formula, theory, remark, valence band discontinuity ΔEv (positive if higher in the first layer) [eV]
"AgNbO3–PbHf0.5Ti0.5O3 heterointerface, coherently strained to (001)-oriented NaTa0.25Nb0.75O3", an ML model of a dielectric-dependent hybrid + SOC, this method failed a lab check, -0.11